Estimated by a model fitted to DFT

According to ML-predicted HSE06, substitutional Ti on the Mg sublattice next to an extra, interstitial Cl atom in rock-salt MgO (remark: shallow levels aren't counted) has a thermodynamic 0/-1 level above the valence band of 5.49 eV.

According to ML-predicted HSE06, a complex of one Na atom in an interstitial position and an extra Co atom between lattice sites at nearest-neighbour separation in silicon has a binding energy (positive if they attract) (Fermi level at mid-gap) of -0.28 eV.

According to ML-predicted HSE06, tantalum on the gallium site next to a hydrogen interstitial in In0.5Ga0.5As, with In and Ga in alternate (001) planes (the real alloy is mostly random) (remark: shallow levels aren't counted) has a transition level above valence band (+2/+1) of 0.1 eV.

At the ML-predicted r2SCAN level, mobile interstitial Mo [+2] in GaSb (zinc-blende) shows a migration energy of 1.06 eV.

According to surrogate HSE06, Ba on Be's site next to Na on Be's site in wurtzite BeO has a binding energy, neutral complex from neutral partners of 1.57 eV.

According to estimated HSE06, Sr on the Hf sublattice and the Be_i defect on neighbouring sites in monoclinic HfO2 has a neutral-state association energy of 7.58 eV.

According to ML-predicted HSE06, a complex of a gallium atom occupying an aluminum site and tungsten on the lanthanum site in rhombohedral LaAlO3 in R-3c has a reaction energy gain for Ga_Al(0) + W_La(+2) → Ga_Al–W_La(+2) of 0.11 eV.

According to ML-HSE06, Ca on Mo's site next to interstitial O in bulk 2H-MoS2 (remark: shallow levels aren't counted) has a CBM-referenced depth of ε(-1/-2) of 0.69 eV.

At the estimated HSE06 level, P at a C site paired with interstitial O in diamond (remark: shallow levels aren't counted) shows a (+1/-1) level measured from the valence band maximum of 2.57 eV.

At the ML-predicted HSE06 level, a C_As substitution next to strontium replacing an aluminum atom in cubic AlAs (remark: shallow levels aren't counted) shows a transition level above valence band (0/-1) of 0.6 eV.

At the ML-HSE06 level, the nearest-neighbour configuration of an interstitial Cl atom and the C_In substitutional defect in zinc-blende InP (remark: shallow levels aren't counted) shows a +2/+1 level, VBM-referenced of 0.54 eV.

At the ML-predicted HSE06 level, the Ga_La-F_i complex in hexagonal La2O3 shows a binding energy (positive if they attract) (between neutral defects) of 0.41 eV.

According to ML-predicted HSE06, Lu in place of one Ga atom next to a Ni atom occupying a Ga site in zinc-blende GaAs in F-43m (remark: shallow levels aren't counted) has a ε(0/-1) referenced to the valence band edge of 0.2 eV.

According to ML-predicted HSE06, interstitial C and substitutional Sn on the In site side by side in cubic In2O3 (remark: shallow levels aren't counted) has a thermodynamic +3/+1 level above the valence band of 2.1 eV.

According to estimated HSE06, the Cu-on-Ga substitution and S on the O sublattice side by side in β-Ga2O3 has a charge-neutral pair binding energy of 1.43 eV.

At the ML-HSE06 level, diffusing Si interstitials carrying total charge +2 in GaP (zinc-blende) shows a migration enthalpy of 1.31 eV.